# Machine-learning estimates for known or invented materials

When YInO3/Sr0.5Ca0.5ZrO3 on LaScO3(001) is calculated with an ML model of a dielectric-dependent hybrid + spin-orbit coupling (remark: this method failed a lab check), the hole barrier from the first layer into the second is 0.7 eV.

We ran an ML model of a dielectric-dependent hybrid + spin-orbit coupling on the BiScO<sub>3</sub>–K<sub>0.5</sub>Ag<sub>0.5</sub>Nb<sub>0.75</sub>Sb<sub>0.25</sub>O<sub>3</sub> heterointerface on a (001) SrSnO<sub>3</sub> substrate (remark: this method failed a lab check) and found that its hole barrier from the first layer into the second is 0.6 eV.

When the PbZr<sub>x</sub>Ge<sub>1−x</sub>O<sub>3</sub> (x = 0.25)–LaScO<sub>3</sub> heterointerface on a (001) AgNbO<sub>3</sub> substrate is calculated with an ML model of a dielectric-dependent hybrid + spin-orbit coupling (remark: this method failed a lab check), the hole barrier from the first layer into the second is 0.7 eV.

We ran an ML model of a dielectric-dependent hybrid + spin-orbit coupling on the β-(Al<sub>x</sub>Ga<sub>1−x</sub>)<sub>2</sub>O<sub>3</sub> (x = 0.25)–β-Al<sub>1.25</sub>In<sub>0.25</sub>Ga<sub>0.5</sub>O<sub>3</sub> heterointerface on a (−201) β-Al<sub>0.25</sub>In<sub>0.5</sub>Ga<sub>1.25</sub>O<sub>3</sub> substrate (remark: this method failed a lab check) and found that its hole barrier from the first layer into the second is 0.2 eV.